This document contains no calculations or measurements, only machine-learned estimates of what each named method would give. Some random noise has been added.

Using estimated HSE06, we find that the E_bind (neutral pair from neutral constituents, > 0 is attractive) for a defect pair of the sulfur vacancy and substitutional aluminum on the molybdenum site in molybdenite (molybdenum disulfide) (#194) is 2.2 eV.
Going by estimated HSE06, the binding energy (positive if they attract) (between neutral defects) for Cl on O's site next to interstitial Cl in cubic Sc2O3 (Ia-3) should be 3.3 eV.
For vanadium at the germanium position paired with an interstitial vanadium atom in zinc-blende SiGe (#216, an ordered alloy), the complex binding energy (positive if bound) for neutral defects expected from estimated HSE06 is 2.1 eV.
What does estimated r²SCAN+rVV10 give for the interfacial work of separation of TiN(001) bonded to C-terminated ζ-Fe2N-structured W₂C(110) with 6.3 atoms of nitrogen per square nanometre in between (remark: this method has passed no lab check, and failed one on pairs that react)? 1.5 J/m^2.
